Within ML-r2SCAN+rVV10, amorphous Si0.75Al0.13Sr0.12O0.558N0.838 (remark: a learned potential made the glass) is found to have a Young's modulus of elasticity of 152 GPa.